# Estimates from a network trained on simulations for known or invented materials (not first-principles results)

Ca6Sb3P (P21/c)
functional: ML-r²SCAN+rVV10
hole effective mass: 1.1 mₑ

Ba2SiSe2S2 (P21/m)
functional: ML-r²SCAN+rVV10
hole effective mass: 0.9 mₑ

LiGdP2S6 (P-1)
functional: ML-DFT (r2SCAN)
hole effective mass: 1.9 mₑ

TlHgCl3 (Pnma)
functional: ML-r²SCAN+rVV10, averaged at 300 K
average effective mass of holes: 1.8 mₑ

LaVFeO5 (Pbam)
functional: ML-r²SCAN+U
hole effective mass: 10 mₑ

B15H25C4S3N7 (P-1)
functional: ML-r²SCAN+rVV10
hole effective mass: 13 mₑ

Lu2ZrGeS2O13 (R3)
functional: ML-DFT (r2SCAN)
hole effective mass: 11 mₑ

SrFe2Sb2O8 (C2/m)
functional: ML-r²SCAN+U
hole effective mass: 15 mₑ

Ra2AsCl (R-3m)
functional: ML-r²SCAN+rVV10
hole effective mass: 5 mₑ

LuMo(PO4)3 (P21/c)
functional: ML-DFT (r2SCAN)
hole effective mass: 12 mₑ

KNaMnSi4O10 (P-1)
functional: ML-r²SCAN+U
hole effective mass: 25 mₑ

Sr6CdHf(AlO3)6 (R-3)
functional: ML-DFT (r2SCAN)
hole effective mass: 11 mₑ